Surrogate-model predictions for real and hypothetical materials

[an ML model of a learned potential] As23Ge7Se20Si10Te40 glass: density ρ = 4.61 g/cm³
[ML-r2SCAN+rVV10] Mg4SiS6 (Cc), (0 1 0) facet, from the bulk band edges: ionisation energy = 6.52 eV
[an ML model of a dielectric-dependent hybrid with spin–orbit coupling] SrSn0.75Zr0.25O3/YScO3 interface, coherently strained to (001)-oriented PrScO3 (remark: this method failed a lab check): valence-band edge of SrZr0.25Sn0.75O3 above that of YScO3 = -0.78 eV
[ML-r²SCAN] HfTi2N3 (C2/c): plasma frequency = 5.91 eV
[ML-r²SCAN] Na2TiSb2S6 (C2/m) (remark: without LO-TO splitting): highest-frequency Γ mode without LO–TO splitting = 313 cm-1
[ML-r²SCAN] B14Co72Nb5Zr9 glass (remark: a learned potential made the glass; the modulus is about 15% above a fully relaxed glass's): Young's modulus = 158 GPa
[ML-r²SCAN] Gd4Bi2TeO12 (R-3), at a temperature of 300 K: κ_L (isotopically pure) = 3.02 W/mK
[ML-r²SCAN] MgB2 in contact with AlGaAs2(110): interfacial energy σ = 0.86 J/m^2
[ML-r²SCAN] CuNb2Te4 (C2/m), Te and Nb on each other's sites, charge: 0: total energy change on exchanging the positions of two nearby atoms = 3.84 eV
[ML-r²SCAN] Si46Zr54 glass (remark: a learned potential made the glass): density ρ = 5.47 g/cm³
[ML-r²SCAN] Cu, dilute Si solute: E_sol relative to the pure solute element = -0.22 eV
[ML-r²SCAN] EuAg4BiSb3 (Immm): G = 18.2 GPa
[ML-r2SCAN+rVV10] amorphous Hf54Ta25Al14Zr7 oxide (remark: a learned potential made the glass): formation energy relative to the pure elements = -3.47 eV per atom
[an ML model of a dielectric-dependent hybrid with spin–orbit coupling] PbZr0.5Hf0.5O3/BaSnO3 on BaZr0.75Ti0.25O3(001) (remark: this method failed a lab check): valence-band edge of PbZr0.5Hf0.5O3 above that of BaSnO3 = 1.19 eV
[ML-r2SCAN+rVV10 with HSE06 band edges] Cu(001) on Sr-terminated SrZrO3(101) (orthorhombic perovskite structure): n-type Schottky barrier = 1.77 eV
[ML-r2SCAN+U] Mg14CdMnO16 (P4/mmm): G = 117 GPa